A fitted model's guesses for possibly hypothetical materials (not first-principles results).

When W3O6(BO3)2 [P1, no. 1] is calculated with ML-r2SCAN+U, the bulk modulus is 60 GPa.
We ran ML-DFT (r2SCAN) on KMg5V4PO18 [Pca21, no. 29] and found that its bulk modulus is 77 GPa.
When Au2Al2Sn [P63/mmc, no. 194] is calculated with ML-DFT (r2SCAN), the bulk modulus is 103 GPa.
We ran ML-r2SCAN+rVV10 on BaIBr [Pca21, no. 29] and found that its bulk modulus is 25.6 GPa.